Surrogate-model predictions

cubic ZnS (100)/orthorhombic MoO₃ (100) by estimated r2SCAN+rVV10 → work of separation 0.47 J/m²
hexagonal Tm (0001)/cubic LaSe (100) by estimated r2SCAN+rVV10 → work of separation 1.54 J/m²
Fe2P-type Pd₂Si (112̄1)/cubic TiRu (110) by estimated r2SCAN+rVV10 → work of separation 3.93 J/m²
tetragonal V₃B₂ (201)/inverse perovskite Ti₃InN (110) by estimated r2SCAN+rVV10 → work of separation 4.72 J/m²